Compound & Space group & Case & Functional & Remark & Result \\
\hline
Si₁₈H₂₀C₆SeBr₄O₃ & P-1 & - & ML-r2SCAN+rVV10 & - & electron effective mass 3.6 m_e \\
Ta₃V₃CoRu & C2/m & (001)-oriented surface & ML-r²SCAN & - & work function 4.07 eV \\
LaTaN & P-3m1 & - & ML-HSE & - & formation energy -0.91 eV/atom \\
C₁₁H₁₁N₃S₂ & P-1 & - & ML-HSE & - & predicted band gap 3.20 eV \\
Li₄GeS₄ & C2 & - & ML-r²SCAN & - & electron effective mass 0.87 m_e \\
platinum diselenide monolayer/gold (111) & - & - & ML-r2SCAN+rVV10 & - & unrelaxed work of separation 0.80 J/m² \\
HfGeAs2 & P-6m2 & - & ML-HSE & - & predicted band gap 0.00 eV \\
Zn & Fm-3m & dilute Mn solute & ML-r²SCAN & - & heat of solution from its element -0.03 eV \\
HfSi & Fm-3m & (100)-oriented surface & ML-r²SCAN & - & work function 4.45 eV \\
C₁₂H₁₀CdCl₂N₆S₂ & P2/c & - & ML-HSE & - & predicted band gap 3.11 eV \\
amorphous nickel-tantalum-boron (80 at.% Ni, 4 at.% Ta and 16 at.% B) & - & - & ML-r²SCAN & a learned potential made the glass; the modulus is about 15% above a fully relaxed glass's & Young's modulus 134 GPa \\
nickel disilicide (111) (Fm-3m)/Sr₃Ti₂O₇ (001) (I4/mmm) interface & - & - & ML-r2SCAN+rVV10 with HSE06 band edges & this method failed a lab check & electron barrier 0.01 eV \\